Estimates, from a fitted model

# ML-estimated band gap [eV]; ML-estimated dielectric constant ε_∞; ML-estimated total thermal conductivity [W/(m K)]; ML-estimated bulk modulus K [GPa]; ML-estimated point of fusion [K]
Sr3SiS is 1.0, 9, 1.0, 38.8, 1601
Sr2La4In6TeO20 is 3.8, 4.0, 1.6, 149, 2069
EuAl2Se4 is 2.8, 4.9, 1.5, 36.8, 1477
LiHoS2 is 3.5, 5.1, 2.9, 52, 1836
NdBiSSeO is 0.57, 13, 1.2, 67, 1403
Ga2Hg0.8Mn0.2S4 is 2.7, 5.9, 1.4, 49.4, 1244
Li3SmBr6 is 5.0, 3.4, 0.58, 21.5, 796
GdB2H4BrO9 is 5.1, 2.8, 1.8, 47.7, 837
Ba0.75Sr0.25O is 4.2, 3.8, 1.6, 79, 2157
La2.8Ca0.2Te4 is 0.9, 11, 0.78, 56, 1876
CsPbBr2.39Cl0.61 is 2.5, 4.0, 0.29, 16.1, 795
CuBiCl4 is 2.2, 4.9, 0.48, 28.9, 598
K0.6Rb0.4H3Se2O6 is 4.7, 2.9, 1.1, 20.7, 570
BaLi2SiSe4 is 3.2, 4.9, 1.4, 37.6, 1306
Cu2MnSn2S6 is 1.2, 9, 1.3, 59, 1036
SrGdBr3.5Cl1.5 is 4.8, 3.6, 0.8, 31.0, 892